Approximate values from a learned model for real and hypothetical materials.

[ML-r2SCAN meta-GGA] HfSiO4–Lu3Mn interface (remark: a learned potential made the glass; this method failed a lab check): Φm,eff = 3.7 eV
[ML-RPBE] ZrAsO(001) slab (P4/nmm): DFT (RPBE) adsorption energy for N* = 0.8 eV
[ML-r2SCAN meta-GGA] SrTa4Ge2 (I4/mcm): unscreened plasma frequency = 3.0 eV
[ML-r2SCAN+rVV10] PdBi2/monolayer arsenene junction: unrelaxed work of adhesion = 0.3 J m-2
[ML-r2SCAN and r2SCAN+rVV10] AlCdSbS (R3m): static dielectric constant = 11
[ML-r2SCAN and HSE06] Mg6Ca2Sr3Ba9O20 (P21/c): high-frequency relative permittivity = 3.4
[ML-HSE06 hybrid DFT] Ba4Dy3Ag5Se11 (Immm), Sr on Ag's site (remark: further charges may be stable; 4f levels left out): (0/+) CTL above the VBM = 1.8 eV
[ML-r2SCAN+U] TaTiFeO6 (C222), at T = 300 K: κ_lat without phonon-isotope scattering = 7 W m⁻¹ K⁻¹
[ML-r2SCAN+rVV10] bilayer GaGeS (remark: this method failed a lab check): work of adhesion = 0.25 J m-2
[ML-r2SCAN+rVV10] CdNa2SiS4 (I-4): me* = 0.3 m_0
[ML-r2SCAN+rVV10 with HSE06 band edges] R-3m RbTbSe2(10-11) on C2/m Ga2O3(100) (remark: 4f levels left out): valence-band edge of RbTbSe2 above that of Ga2O3 = 2.6 eV
[ML-DD-RSH-CAM] Ba2B4Se13 (P21/c), Se-site N (NSe) (remark: further charges may be stable): (−/0) CTL above the VBM = 1.1 eV